Within ML-r2SCAN+rVV10 with HSE06 band edges, P-3m1 HfTe2(0001) on Fd-3m CoCr2O4(110) (remark: this method failed a lab check) is found to have an E_c − E_F at the interface of 1.86 eV.